Estimates, from a fitted model

# ML-estimated formation enthalpy [eV atom⁻¹]; ML-estimated thermal conductivity k [W/m·K]; ML-estimated Debye temperature [K]; ML-estimated T_m [K]; ML-estimated atomic volume [Å³]
KMgFeSbP -0.53, 2.59, 253, 1200, 24.2
SbAuS2O8 -1.22, 1.64, 238, 680, 14.29
CsH2IO -1.28, 0.80, 128, 560, 24.9
La3Zr6As5P15 -1.05, 5.1, 379, 1600, 19.63
YBrO [P4/nmm] -3.31, 3.87, 266, 1600, 20.1
FeHg3Cl6 -0.86, 0.54, 135, 570, 26.4
V0.72Mo0.28 -0.08, 39.5, 372, 2100, 14.22
orthorhombic SrNiIn2O5 [Pnma, orthorhombic] -2.03, 2.91, 384, 2000, 12.63
Rb3Cu4F11 -2.32, 1.82, 299, 1000, 14.45
Cr3Mo 0.04, 74, 550, 2200, 12.78
K4Co2S5 -1.02, 1.77, 227, 1000, 26.1
monoclinic Rh3O4 [C2/m, monoclinic] -0.88, 13.4, 443, 1600, 10.62
RbBa3H3AuBr7 -1.69, 0.55, 140, 760, 29.3
NdBi2 -0.79, 11.9, 159, 1400, 30.3
CuH6SeO7 -0.96, 2.06, 358, 560, 9.42
RbCu2Se2 -0.62, 4.31, 192, 1100, 22.8
CrInPd2 -0.43, 20.4, 227, 1500, 15.90
BiCo2Cl7 -1.02, 1.01, 175, 660, 24.5
Ga4Pd9 -0.63, 34.5, 297, 1400, 14.49
Ca0.7Pd0.3O -2.51, 5.3, 496, 2100, 13.15
Ca3Pt2 -0.82, 30.7, 225, 1400, 24.8
MnNiO2 -1.66, 9.9, 529, 2000, 9.95
CrFeS4 -0.61, 5.2, 425, 1300, 16.76
PtSe -0.32, 11.3, 192, 1500, 20.7